# Machine-learning estimates for real and hypothetical materials (not first-principles results)

compound	symmetry	system	method	100 × κC/(κP + κC)
MoWScO6	P-31c	temp. 300 K	ML-r²SCAN+U	3.6
La2EuSe4	I-42d	at 300 K	ML-r2SCAN	12.0
GaIn4AgSe8	P-42m	temp. 300 K	ML-r²SCAN+rVV10	6.4
TaCa3As3O	Pnma	temp. 300 K	ML-r²SCAN+rVV10	4.9
Sr3MnSi2O8	P-3m1	at 300 K	ML-r²SCAN+U	34.9
CsFeSe2O8	C2/m	temp. 300 K	ML-r²SCAN+U	24.5
GeSe	F-43m	at 300 K	ML-r²SCAN+rVV10	1.9
Sn2Y2H4Se5	P2	temp. 300 K	ML-r²SCAN+rVV10	12.5